Surrogate-model predictions

crystal & functional & remark & result \\
\hline
P-1 CaGe2O5(010) on R-3m NaHoS2(0001) & ML-r2SCAN+rVV10 & - & work per unit area to separate the interface into two free surfaces 0.5 J/m^2 \\
cubic Cu$_{3}$TaTe$_{4}$ (110)/rhombohedral AlF$_{3}$ (01$\bar{1}$2) interface & ML-r2SCAN+rVV10 & - & work per unit area to separate the interface into two free surfaces 0.36 J/m^2 \\
cubic LaZn (100)/cubic BeS (110) interface & ML-r2SCAN+rVV10 & this method failed a lab check: work of separation & work per unit area to separate the interface into two free surfaces 1.04 J/m^2 \\
Zr (0001) coating on WO$_{3}$ (010) & ML-r2SCAN+rVV10 & this method failed a lab check: a work of adhesion's change between two substrates & reversible work per unit area to separate the interface into two free surfaces 3.54 J/m^2 \\
hexagonal SrAg$_{5}$ (11$\bar{2}$1)/cubic ThN (100) interface & ML-r2SCAN+rVV10 & - & work per unit area to separate the interface into two free surfaces 1.67 J/m^2 \\
tetragonal YVO$_{4}$ (100)/rhombohedral KNdS$_{2}$ (0001) interface & ML-r2SCAN+rVV10 & - & work per unit area to separate the interface into two free surfaces 0.36 J/m^2 \\
tetragonal TaO$_{2}$ (100)/hexagonal MoN (11$\bar{2}$0) interface & ML-r2SCAN+rVV10 & - & work per unit area to separate the interface into two free surfaces 2.58 J/m^2 \\
W (100) (Im$\bar{3}$m)/hexagonal Tc (0001) interface & ML-r2SCAN+rVV10 & - & work per unit area to separate the interface into two free surfaces 5.65 J/m^2 \\